Learned estimates of DFT results.

A neutral N monovacancy (V_N) in W5N6 (space group No. 193) (N-rich regime) was studied in ML-DFT-r2SCAN, where its formation energy equals 2.49 eV.
Al(111) on Ti5Si3(10−10) (Mn5Si3 structure) was studied in ML-r2SCAN+rVV10 (remark: this method failed a lab check), where its work of separation equals 2.74 J/m².
Hf2Sc4AlAs8Pd7 (space group No. 1) was studied in ML-DFT-r2SCAN, where its bulk modulus equals 120 GPa.
Within ML-r2SCAN, quasi-harmonic to first order, RbNaLiFeF6 (space group F-43m) is found to have a mean linear thermal expansion at 300 K by r2SCAN of 36.1 10⁻⁶/K.
Within ML-DFT-PBEsol, Y5P4 (space group No. 92) is found to have a shear modulus of 48.4 GPa.
Within ML-r2SCAN+rVV10 with HSE06 band edges, Fm-3m LiBr(100) on Fm-3m MgO(100) is found to have a valence offset (film less substrate) of -0.34 eV.
Within ML-HSE06+SOC, GaAs/Al0.9375Ga0.0625As0.8125Sb0.1875 on GaAs(110) (remark: this method failed a lab check) is found to have an electron barrier from the first layer into the second of -0.01 eV.
Within ML-r2SCAN+rVV10, Sn2O (space group No. 2) is found to have a formation energy of -0.89 eV per atom.
Within ML-DFT-r2SCAN, HfMg (space group No. 63) is found to have a plasma frequency of 3.52 eV.
Within ML-DFT-r2SCAN, Ti2GeO5 (space group P21/c) is found to have a shear modulus of 47.4 GPa.
Si16TeS31 (space group C2) was studied in ML-DFT-r2SCAN, where its electron effective mass equals 1.49 electron masses.
the Ga0.625Al0.375As/ZnSe heterojunction, (001) orientation, at the in-plane lattice constant of GaAs was studied in ML-HSE06+SOC (remark: this method failed a lab check), where its hole barrier from the first layer into the second equals 0.75 eV.
Within ML-DFT-r2SCAN, LaYScAlO6 (space group P42) is found to have an electronic permittivity of 4.32.
Within ML-DFT-PBEsol, Ti3SiC (space group Pm-3m) is found to have a bulk modulus of 175 GPa.
magnesium gallium selenide (space group No. 10) was studied in ML-DFT-HSE06, where its estimated band gap equals 2.05 eV.
Within ML-DFT-r2SCAN, the (10-1) surface of Li10Au3Zn4TaAl2As10 (space group C2) is found to have an ionization energy of 3.85 eV.
Within ML-r2SCAN+rVV10 with HSE06 band edges, I4mm BaSrTi2O6(100) [perovskite (110)] on P4mm BaTiO3(100) is found to have a valence offset (film less substrate) of 0.02 eV.
Within ML-DFT-PBEsol, RaZr4N6 (space group No. 63) is found to have a shear modulus of 93 GPa.
Fr2PoO3 (space group No. 147) was studied in ML-r2SCAN+rVV10, where its electron effective mass equals 1.25 electron masses.
A (40-3) slab of Sn2Ge2PtAu2 (space group No. 12) was studied in ML-DFT-r2SCAN, where its work function equals 4.53 eV.
Within ML-DFT-r2SCAN, a (100) slab of MgCr16Ge7Se32 (space group No. 215) is found to have a surface energy of 0.39 J/m².
Within ML-DFT-r2SCAN, PbSnO4 (space group No. 65) is found to have a shear modulus of 74 GPa.
PdNi2Au8 (space group No. 86) was studied in ML-DFT-r2SCAN, where its plasma frequency equals 4.69 eV.
Within ML-r2SCAN+rVV10, amorphous Cu53Y34La13 oxide (remark: a learned potential made the glass) is found to have a formation energy of -2.61 eV/atom.